Machine-learning estimates, not calculations

{"formula": "LaRu2(100)/Ge(110) interface", "xc": "ML-r2SCAN+rVV10", "remark": "this method failed a lab check: work of separation", "work of separation (WoS) [J m⁻²]": 2.79}
{"formula": "P6222 TaGe2(10-11) on P4/nmm ZrS(001)", "xc": "ML-r2SCAN+rVV10", "work of separation (WoS) [J m⁻²]": 1.02}
{"formula": "LuS(100)/Fe2B(001) interface", "xc": "ML-r2SCAN+rVV10", "work of separation (WoS) [J m⁻²]": 3.12}
{"formula": "Al(100)/MgSiAs2(101) interface", "xc": "ML-r2SCAN+rVV10", "remark": "this method failed a lab check: work of separation", "work of separation (WoS) [J m⁻²]": 1.04}
{"formula": "HfN(100)/AgSbF6(100) interface", "xc": "ML-r2SCAN+rVV10", "remark": "this method failed a lab check: work of separation", "work of separation (WoS) [J m⁻²]": 4.37}
{"formula": "LaMg3(110)/Ta6S(10-1) interface", "xc": "ML-r2SCAN+rVV10", "work of separation (WoS) [J m⁻²]": 2.55}
{"formula": "Ta(110)/SrH2(100) interface", "xc": "ML-r2SCAN+rVV10", "remark": "this method failed a lab check: work of separation", "work of separation (WoS) [J m⁻²]": 1.8}
{"formula": "Nb(100)/Nb3Se4(10-10) interface", "xc": "ML-r2SCAN+rVV10", "work of separation (WoS) [J m⁻²]": 2.36}
{"formula": "I-4 ZnIn2Te4(100) on Fd-3m ZnRh2O4(100)", "xc": "ML-r2SCAN+rVV10", "work of separation (WoS) [J m⁻²]": 1.38}
{"formula": "Pm-3m RuAl(110) on P63/mmc Mo2GaC(0001)", "xc": "ML-r2SCAN+rVV10", "work of separation (WoS) [J m⁻²]": 5.35}
{"formula": "NbIr(110)/Co2FeAl(100) interface", "xc": "ML-r2SCAN+rVV10", "work of separation (WoS) [J m⁻²]": 6.13}
{"formula": "Ir(100)/CsBr(100) interface", "xc": "ML-r2SCAN+rVV10", "remark": "this method failed a lab check: work of separation", "work of separation (WoS) [J m⁻²]": 0.71}
{"formula": "Pd4Se(001)/Cs2TeBr6(100) interface", "xc": "ML-r2SCAN+rVV10", "remark": "this method failed a lab check: work of separation", "work of separation (WoS) [J m⁻²]": 0.52}
{"formula": "hexagonal CdSe(11-20)/Ag2BaSnS4(001) interface", "xc": "ML-r2SCAN+rVV10", "work of separation (WoS) [J m⁻²]": 0.7}
{"formula": "P63mc AlN(10-10) on Pnma PbBr2(101)", "xc": "ML-r2SCAN+rVV10", "work of separation (WoS) [J m⁻²]": 1.06}
{"formula": "Ag3Sn(001)/TiAl3(101) interface", "xc": "ML-r2SCAN+rVV10", "work of separation (WoS) [J m⁻²]": 2.37}
{"formula": "GaSb(100)/ZnSe2(100) interface", "xc": "ML-r2SCAN+rVV10", "work of separation (WoS) [J m⁻²]": 1.18}
{"formula": "Ag(110)/rhombohedral Al2O3(01-12) interface", "xc": "ML-r2SCAN+rVV10", "remark": "this method failed a lab check: work of separation", "work of separation (WoS) [J m⁻²]": 0.82}
{"formula": "MgPd(110)/TaB2(10-11) interface", "xc": "ML-r2SCAN+rVV10", "work of separation (WoS) [J m⁻²]": 2.61}
{"formula": "P63/mmc Hf3Al3C5(0001) on I-42d AgGaS2(101)", "xc": "ML-r2SCAN+rVV10", "remark": "this method failed a lab check: work of separation", "work of separation (WoS) [J m⁻²]": 2.19}
{"formula": "Co2Si(001)/NbP(101) interface", "xc": "ML-r2SCAN+rVV10", "work of separation (WoS) [J m⁻²]": 3.41}
{"formula": "Ti2O3(11-20)/BeSiN2(100) interface", "xc": "ML-r2SCAN+rVV10", "remark": "this method failed a lab check: work of separation", "work of separation (WoS) [J m⁻²]": 2.91}
{"formula": "B13C2(0001)/TbAs(100) interface", "xc": "ML-r2SCAN+rVV10", "work of separation (WoS) [J m⁻²]": 2.05}
{"formula": "Ir(111) coating on ZnTiO3(10−14)", "xc": "ML-r2SCAN+rVV10", "remark": "this method failed a lab check: a work of adhesion's change between two substrates", "interfacial cleavage energy [J m⁻²]": 1.44}